Machine-learning estimates, not calculations

B4 ZnO, F at a site normally held by O directly beside C occupying one O site by ML-predicted HSE06 (remark: shallow levels aren't counted) → +1/0 ionization level above the VBM 1.53 eV